C6H9BrV2O6P2 [P-1]; ML-r2SCAN+rVV10; hole eff. mass 20.5 m_e
Na2AgYCl6 [C2]; ML-r2SCAN+rVV10; hole eff. mass 4.3 m_e
Y3Tl2V6O23 [Imm2]; ML-r2SCAN+U; hole eff. mass 8.1 m_e
LiB2TaO6 [P21/c]; ML-r²SCAN; hole eff. mass 3.8 m_e
MnFeGe2O6 [P-6]; ML-r2SCAN+U; hole eff. mass 16.5 m_e
K2Ca2O3 [P-3]; ML-r²SCAN; hole eff. mass 7.9 m_e
Hf(AsO4)F [C2/m]; ML-r²SCAN; hole eff. mass 5.6 m_e
Na2RhAgH6 [P-3m1]; ML-r²SCAN; hole eff. mass 1.08 m_e
AcCoO3 [P1]; ML-r2SCAN+U; hole eff. mass 1.23 m_e
NaTlFe2Br8 [C2/m]; ML-r2SCAN+U; hole eff. mass 3.7 m_e
Fr3KCr2O8 [P-1]; ML-r²SCAN; hole eff. mass 14.7 m_e
Ge14H20FNOS [P21]; ML-r2SCAN+rVV10; hole eff. mass 2.91 m_e
K3CrMo2Os3O18 [Imma]; ML-r²SCAN; hole eff. mass 2.17 m_e
NaBa2ReH6 [Fm-3m]; ML-r²SCAN; hole eff. mass 5.1 m_e
CsNaZrBr6 [P-31c]; ML-r2SCAN+rVV10; hole eff. mass 12.9 m_e
LaCo3O6 [C2/m]; ML-r2SCAN+U; hole eff. mass 3.5 m_e
Cs2CuCl3 [Pnma]; ML-r2SCAN+rVV10; hole eff. mass 13.4 m_e
Co2Ti3Nb(SeO4)6 [P-1]; ML-r2SCAN+U; hole eff. mass 11.5 m_e
Ba2SeO5 [I4mm]; ML-r²SCAN; hole eff. mass 3.3 m_e
RbBe3PbF9 [P21]; ML-r²SCAN; hole eff. mass 11.3 m_e
BaScHgO2Cl2 [P-1]; ML-r2SCAN+rVV10; hole eff. mass 3.13 m_e
ordered Si0.5Sn0.5GeCO6 [Imm2]; ML-r²SCAN; hole eff. mass 6.1 m_e
K3Na2NbO6 [C2/m]; ML-r²SCAN; hole eff. mass 7.1 m_e
BaY4Si3O13 [P63]; ML-r²SCAN; hole eff. mass 6.0 m_e
LiZnInSe3 [Cm]; ML-HSE06 with spin-orbit coupling where it matters, averaged at 300 K, over all directions; ⟨mh*⟩ (HSE06) 0.70 m_e
Sr2NiPtO6 [P-3m1]; ML-r2SCAN+U; hole eff. mass 3.09 m_e
LiPbF3 [R3c]; ML-r²SCAN; hole eff. mass 4.0 m_e
Nb2SiAs3PO17 [P-1]; ML-r²SCAN; hole eff. mass 10.5 m_e
KNa2InBr6 [R3]; ML-r2SCAN+rVV10; hole eff. mass 11.2 m_e
In4Ga8B18O45 [R3]; ML-r²SCAN; hole eff. mass 8.3 m_e
MgNiF4 [Cmmm]; ML-r2SCAN+U; hole eff. mass 7.5 m_e
Cs2MnH3 [C2/c]; ML-r²SCAN; hole eff. mass 8.7 m_e